A fitted model's guesses for real and hypothetical materials (not first-principles results):

When In₂ZnTeS₃ in P1 is calculated with ML-HSE06, the refractive index is 2.48.
When Sr3Li3SbP2 in Pnma is calculated with ML-r2SCANh, of the electrons alone, at long wavelengths, the refractive index is 2.70.
When MnSnUO6 in P42nm is calculated with ML-HSE06, the refractive index is 2.19.
When YN2 in P-1 is calculated with ML-HSE06, the refractive index is 2.83.
We ran ML-HSE06 on HfCP₂O₈ in C2/m and found that its refractive index is 1.664.
When Ca6ZrSe8 in Fm-3m is calculated with ML-HSE06, the refractive index is 2.29.
When U₂SrCs₂S₇ in I4/mmm is calculated with ML-HSE06, the refractive index is 2.33.
When Zr₄Zn₃CaO₁₂ in Im3̄ is calculated with ML-HSE06, on the structure from r2SCAN+U, of the electrons alone, at long wavelengths, the refractive index is 2.08.
We ran ML-HSE06 on CaF₂ in C2/m and found that its refractive index is 1.440.
When RuMgSbO₆ in P4₂nm is calculated with ML-r2SCAN, of the electrons alone, at long wavelengths, the refractive index is 2.56.
We ran ML-r2SCAN, of the electrons alone, at long wavelengths on Ge₇Si₉ in P1 and found that its refractive index is 3.62.
When CrO3 in R3c is calculated with ML-HSE06, the refractive index is 1.94.